Machine-learning estimates, not calculations

Compound  Space group  Case  Method  Activation energy for migration [eV]
ZrO2  P21/c  Au atom at an interstitial site in the +2 charge state, monoclinic  ML-r2SCAN  3.16